Estimates from a network trained on simulations for materials that may not exist.

We ran ML-r2SCAN with HSE06 band edges on Mg2Er on AlGaAs2(001) (remark: this method failed a lab check; 4f levels left out) and found that its electron barrier is 0.6 eV.